Neural-network predictions for real and hypothetical materials (not first-principles results).

| Formula | Space group | Theory | Result |
|---|---|---|---|
| sodium germanate | Cc | ML-r²SCANh, of the electrons alone, at long wavelengths | refraction index 1.58 |
| GeNb2Pt2 | P4/mbm | ML-r2SCAN meta-GGA | total DOS at the Fermi energy calculated with SOC 0.61 per eV per atom |
| TaIn3GaPd2 | P4/mmm | ML-r2SCAN meta-GGA | volume-specific absorption cross-section σ_abs/V of a small sphere in H₂O (400–700 nm) 13 μm²/μm³ |
| B6Gd2Mo | P6/mmm | ML-r2SCAN meta-GGA | quasi-static Q_LSPR (−ε1/ε2) at 633 nm 0.0 |